Estimates from a network trained on simulations for real and hypothetical materials (not first-principles results).

K$_2$Ag$_2$NpSe$_4$ [C2/m] / ML-r2SCAN / isotropic average of the lattice thermal conductivity tensor at 300 K without isotopic disorder (phonon Boltzmann equation, r2SCAN meta-GGA): 0.91 W/(m·K)
amorphous B53Si33Ca14 oxide / ML-r2SCAN+rVV10 (remark: a learned potential made the glass) / formation energy relative to the pure elements: -2.80 eV per atom
Al$_{0.3125}$In$_{0.6875}$P/In$_{0.0625}$Al$_{0.75}$Ga$_{0.1875}$As, coherently strained to (110)-oriented In$_{0.375}$Al$_{0.625}$As / ML-HSE06 + SOC (remark: this method failed a lab check) / band offset CBM(In$_{0.0625}$Al$_{0.75}$Ga$_{0.1875}$As) − CBM(In$_{0.6875}$Al$_{0.3125}$P): 0.13 eV
CdTe/Mg$_{0.0625}$Zn$_{0.9375}$S, coherently strained to (001)-oriented ZnSe / ML-HSE06 + SOC (remark: this method failed a lab check) / band offset CBM(Zn$_{0.9375}$Mg$_{0.0625}$S) − CBM(CdTe): 0.45 eV
Ga$_3$BiSb$_2$Te$_3$ [P6$_3$mc], interstitial Te (Te$_{\mathrm{i}}$) diffusion, path: the easiest / ML-r2SCAN on a learned potential's paths / diffusion energy barrier: 0.41 eV
TiVSe$_3$ [R-3] / ML-r2SCAN / valence-band hole effective mass: 1.29 m0
SrInBS$_4$ [P2$_1$/m] / ML-r2SCAN / estimated energy gap: 2.36 eV
SiGe(110) [F-43m]/MoTe$_2$(0001) [P6$_3$/mmc] interface / ML-r2SCAN+rVV10 (remark: this method failed a lab check) / W$_{sep}$: 0.34 J/m2